formula  space group  theory  remark  result
La₃YNi₂  C2/m  ML-r2SCAN  -  atomic volume 29 Å^3/atom
Sc₃TaTi₂NbV₃B₁₂  Cm  ML-r2SCAN  -  VLT (10 nm film) 25 %
TmIn₃Bi₈Ta₄O₂₈  P2/m  ML-r2SCAN  4f moments left out  magnetization M 0.00 Bohr magnetons per atom
PbMo₂O₈  C2/c  ML-r2SCAN  -  longitudinal wave speed cL 4.2 km/s